At the ML-r2SCAN level, a neutral Ni vacancy (V$_{\mathrm{Ni}}$) in Ni$_{3}$Pd$_{12}$Zn in P4/mmm (Ni-rich chemical potentials) shows an energy of formation of 0.91 eV. According to ML-r2SCAN+rVV10, a-Ta$_{2}$O$_{5}$–Ga$_{2}$O$_{3}$–Bi$_{2}$O$_{3}$ (79 mol% Ta$_{2}$O$_{5}$, 14 mol% Ga$_{2}$O$_{3}$, 7 mol% Bi$_{2}$O$_{3}$) (remark: a learned potential made the glass) has a formation energy relative to the pure elements of -2.83 eV atom⁻¹. At the ML-r2SCAN level, CaGe$_{4}$Ir$_{4}$Y in P4/mmm shows an estimated band-gap energy of 0.00 eV. According to ML-r2SCAN+rVV10 with HSE06 band edges, the hexagonal Hf (10$\bar{1}$1)/rhombohedral AlF$_{3}$ (11$\bar{2}$0) interface, fit 3 (remark: this method failed a lab check) has an n-type Schottky barrier height of 2.77 eV.